These calculated values have been blurred a little, so none is exact

When a B_C substitution paired with an extra, interstitial oxygen atom in 4H-SiC (P63mc) is calculated with approximate HSE06, the binding energy of the complex formed via B_C(0) + O_i(+1) → B_C–O_i(+1) is 3.22 eV.
When one F atom in place of a host O atom and an empty Hf lattice site on neighbouring sites in ferroelectric orthorhombic HfO2 is calculated with approximate HSE06 (remark: F_O–v_Hf(+1) can rearrange into a lower defect; the host may rearrange around F_O–v_Hf(+1); F_O–v_Hf can rearrange into a lower defect; v_Hf(0) can rearrange into a lower defect; the host may rearrange around v_Hf(0); v_Hf can rearrange into a lower defect), the binding energy (positive if they attract) (F_O(+1) + v_Hf(0) → F_O–v_Hf(+1)) is 0.9 eV.
We ran approximate HSE06 on the Si_Al-Si_Al complex in alpha-Al2O3 (R-3c) and found that its binding energy of the +2 complex is -0.41 eV.
We ran approximate HSE06 on a complex of substitutional Sc on the Ga sublattice and Sc replacing a Ga atom in wurtzite GaN (P63mc) and found that its charge-conserving binding energy for Sc_Ga(0) + Sc_Ga(0) → Sc_Ga–Sc_Ga(0) is 0.32 eV.
We ran approximate HSE06 on La on Hf's site next to N on O's site in Hf0.5Zr0.5O2 in hafnia's polar orthorhombic form, with Hf and Zr in alternate (001) planes and found that its binding energy (positive if they attract) (La_Hf(-1) + N_O(+1) → La_Hf–N_O(0)) is 0.01 eV.